Cr(110)–ML PtTe2 interface | ML-r2SCAN+rVV10 with HSE06 band edges (remark: this method failed a lab check) | electron injection barrier: 1.03 eV